Rough figures, taken from calculations and perturbed at random.

Using approximate DFT-r2SCAN, we find that the segregation energy E_seg from the Si0.5Ge0.5 interior for Tl in place of Ge or Si at the interface of Si0.5Ge0.5 on Si(001) (1.69×10¹⁴ per cm²) (remark: the alloy is an ordered stand-in) is -0.02 eV.
For the segregation energy E_seg from the AlN interior for Zn_Al or Zn_Ga at the AlN/GaN(0001) interface (2.85×10¹⁴ cm⁻²), the approximate DFT-HSE06 value is about -0.22 eV.
This section concerns interfacial As-site Sb in the AlAs/GaAs(001) heterostructure (0.78×10¹⁴ cm⁻²), whose segregation energy E_seg from the GaAs interior in approximate DFT-r2SCAN is 0.01 eV.
System: Ge replacing Al, Ga or In at the interface of In0.5Al0.5P grown on (001) In0.5Ga0.5P (0.78×10¹⁴ cm⁻²); functional: approximate DFT-r2SCAN; segregation energy E_seg from the In0.5Al0.5P interior: about 0.03 eV.
Going by approximate DFT-r2SCAN, the solute segregation energy ΔE_seg referenced to a bulk-like site in Si for O as an interstitial at the interface of GaP on Si(001) (0.84×10¹⁴ per cm²) should be 0.01 eV.
With exchange and correlation described by approximate DFT-r2SCAN, the segregation energy E_seg from the GaAs interior for Mg_Al or Mg_Ga at the Al0.25Ga0.75As/GaAs(001) interface (1.56×10¹⁴ cm⁻²) is about -0.1 eV.
Note on O as an interstitial at the interface of Ge on Si(110) (0.8×10¹⁴ per cm²): solute segregation energy ΔE_seg referenced to a bulk-like site in Si with approximate DFT-r2SCAN is 0.0 eV.
For the solute segregation energy ΔE_seg referenced to a bulk-like site in Ge for Bi in place of Ge or Si at the interface of Ge on Si(001) (0.84×10¹⁴ per cm²), the approximate DFT-r2SCAN value is about -0.03 eV.
In the case of N incorporated on Ge or Si sites at the boundary between the Si0.5Ge0.5 layer and the underlying Si(001) (1.69×10¹⁴ cm⁻²) (remark: another sort of site lies lower; the alloy is an ordered stand-in), the solute segregation energy ΔE_seg referenced to a bulk-like site in Si from approximate DFT-r2SCAN is -0.2 eV.
